Surrogate-model predictions

Within ML-estimated r2SCAN+rVV10, Pm-3n Mo3Ga(110) deposited on P-6m2 NbN(10-10) is found to have a work of separation (WoS) of 3.46 J m⁻².

P6_3mc PbI2(0001) [4H polytype] deposited on Fm-3m CaS(100) was studied in ML-estimated r2SCAN+rVV10, where its work of separation (WoS) equals 0.25 J m⁻².